YV3S6 (space group P6_3/mcm) by ML-r2SCAN -> ΔHf -1.5 eV per atom
Ni7PdAs2 (space group I4/mmm) by ML-r2SCAN -> ΔHf -0.1 eV per atom